Estimates, from a fitted model

Columns: ML-estimated refractive index; ML-estimated heat conductivity [W/(m K)]
Ga$_{6}$As$_{5}$P is 3.35 12.0
(NH$_{4}$)$_{2}$MnF$_{6}$ is 1.41 1.85
CoP0.1As2.9 (space group Im-3) is 5.15 10.5
Na2TeMo2O10 is 1.95 2.11
Bi0.04Sb1.96N is 4.25 3.11
V$_{1.92}$P$_{0.08}$S$_{2}$O$_{3}$ is 2.36 2.57
tetragonal Rb$_{3}$ZnCl$_{5}$ (space group I4/mcm, No. 140) is 1.56 0.80
LiMn$_{1.8}$Ti$_{0.2}$O$_{4}$ is 2.37 3.38
Cs$_{0.8}$Rb$_{0.2}$SrF$_{3}$ is 1.44 1.27
orthorhombic NaTiAsO$_{5}$ (space group Pna2$_{1}$, No. 33) is 1.90 2.78
LuCaO2Cl is 1.86 4.55
CaCs$_{2}$O$_{6}$Ti$_{2}$ is 1.92 1.44
SrAl$_{2}$Tb$_{2}$As$_{2}$O$_{12}$ is 1.81 2.46
Sr$_{3}$Al$_{2}$Ge$_{3}$O$_{12}$ is 1.78 4.13
EuBeSiHO$_{5}$ is 1.80 5.1
Rb2Zn3F8 is 1.47 2.35
Ca2TaO3(AsO4) is 1.83 1.85
Bi4Te3O12 is 2.35 1.30
NaSc(WO4)2 (space group C2/c) is 2.09 2.96
Sr$_{3}$Mo$_{2}$O$_{9}$ is 1.96 2.05
Ba2Ti2P2O11 (space group P21/m) is 1.89 2.50
TbKSe$_{2}$ is 2.34 2.67
LiMnInO$_{3}$ is 2.02 3.82
KZnCl3 is 1.62 0.89
LuScO$_{3}$ is 2.08 3.33
CdClF is 1.76 1.95
LaGd5Cu2O11 is 2.27 2.77
NaBrF is 1.67 1.20
EuPHS4 is 2.17 1.44
ScDy$_{0.75}$In$_{0.25}$Cl$_{6}$ is 1.77 1.15
FeV$_{4}$O$_{11}$ is 2.24 2.81
orthorhombic Cu$_{2}$Dy$_{2}$O$_{5}$ (space group P2$_{1}$2$_{1}$2$_{1}$, No. 19) is 2.11 3.20